Surrogate-model predictions

Task: estimate the ML-predicted r2SCAN+rVV10 result for cubic Mg3NF3(100) with an orthorhombic LiC(101) overlayer.
Answer: interfacial work of separation 0.64 J m-2

Q: What does ML-predicted r2SCAN+rVV10 give for rock-salt MgO(100) with a rock-salt HgPo(100) overlayer (remark: this method failed a lab check: work of separation)?
A: The interfacial work of separation is 0.49 J m-2.

Q: What does ML-predicted r2SCAN+rVV10 give for cubic Rb3AuO(110) with an antifluorite K2S(110) overlayer?
A: The interfacial work of separation is 0.37 J m-2.

Q: What does ML-predicted r2SCAN+rVV10 give for trigonal CaMg2Bi2(0001) with a cubic TaC(100) overlayer (remark: this method failed a lab check: work of separation)?
A: The interfacial work of separation is 0.98 J m-2.